Estimates, from a fitted model

# ML-estimated elastic stiffness constant C11 [GPa]; ML-estimated hardness [GPa]; ML-estimated bulk modulus [GPa]; ML-estimated coefficient of thermal conductivity [W/(cm K)]; ML-estimated average atomic volume [Å³]
YPd is 130, 1.66, 92, 0.48, 21.6
HfH4 (Pa-3) is 210, 6.2, 106, 0.15, 7.44
TmPS1.2O2.8 is 180, 6.3, 92, 0.045, 14.95
O3Ga7 is 120, 3.37, 70, 0.14, 15.79
Ni3.04In0.616Al0.264Ta0.08 is 220, 3.96, 173, 0.16, 12.39
Re0.1Ir0.9 is 628, 3.63, 353, 0.9, 14.17
MnAl4Zn6S13 is 90, 2.85, 66, 0.031, 20.6
Ag0.97Cl0.03 (Fm-3m) is 120, 1.10, 100, 2.6, 17.35